Surrogate-model predictions

formula & space group & case & method & remark & result \\
\hline
quartz-type GeO2 & - & nearest-neighbour pair of Nb at a site normally held by Ge and the La_Ge substitutional defect & ML-HSE06 & shallow levels aren't counted & transition level above valence band (+3/+2) 0.01 eV \\
α-Al2O3 & - & Cu interstitial beside a Cl atom occupying an O site & estimated HSE06 & shallow levels aren't counted & thermodynamic +2/0 level above the valence band 6.59 eV \\
InGaZnO4 & P2/m & Fe interstitial in the first coordination shell of the Si_Ga substitutional defect, an ordered alloy & ML-predicted HSE06 & shallow levels aren't counted & depth of the +2/+1 level below the CBM 0.53 eV \\
bulk 2H-WSe2 & - & P_Se-Si_W pair & estimated HSE06 & shallow levels aren't counted & E(-2/-3) − E_VBM 1.37 eV \\
beta-Ga2O3 & - & As on Ga's site next to Zn on Ga's site & estimated HSE06 & shallow levels aren't counted & (+2/+1) level measured from the valence band maximum 0.32 eV \\
A-type La2O3 & - & first-neighbour pair formed by Si at a site normally held by La and one S atom in place of a host O atom & ML-HSE06 & - & E_B (neutral) 0.95 eV \\
HfZrO4 & Pc & interstitial Y with charge +3, ordered ferroelectric & ML-HSE06 & - & migration enthalpy 2.32 eV \\
cubic BAs & F-43m & N_As substitutional defect immediately neighbouring the H interstitial & ML-predicted HSE06 & - & pair binding energy at total charge -1 1.64 eV \\
2H-AlN & - & Li on Al's site next to interstitial N & ML-estimated HSE06 & shallow levels aren't counted & E_C − ε(+2/+1) 4.71 eV \\
cubic indium oxide & - & pair made of a substitutional N impurity at the O site and vanadium at an interstitial site & ML-predicted HSE & - & binding energy of the complex for N$_\text{O}^{•••}$ + vanadium$_\text{i}^{•••}$ ⇌ (N$_\text{O}$-vanadium$_\text{i}$)$^{••••••}$ (positive if bound) -2.2 eV \\
alpha-Ge & - & complex of a single Sb atom replacing Ge and the Au_Ge substitutional defect at nearest-neighbour separation & estimated HSE06 & shallow levels aren't counted & 0/-1 ionization level above the VBM 0.4 eV \\
2H-MoS2 & P63/mmc & Lu atom occupying a Mo site paired with N in place of one S atom & ML-predicted HSE06 & - & binding energy of the pair in charge state 0 0.63 eV \\
monoclinic ZrO2 & P21/c & Ta replacing a Zr atom paired with Ta at a Zr site & estimated HSE06 & - & binding energy with pair and constituents neutral 0.16 eV \\
zinc-blende SiGe & F-43m & B on the Ge site next to a N atom at an interstitial site, an ordered alloy & ML-estimated HSE06 & shallow levels aren't counted & transition level below conduction band (0/-1) 0.45 eV \\
monoclinic HfO2 & P21/c & Br at an O site next to C on the Hf site & ML-estimated HSE06 & - & Fermi-level-dependent binding energy at mid-gap 2.07 eV \\
4H-SiC & - & N_Si-F_i pair & surrogate HSE06 & - & binding energy (positive if they attract) (N_Si(0) + F_i(-1) → N_Si–F_i(-1)) 0.84 eV \\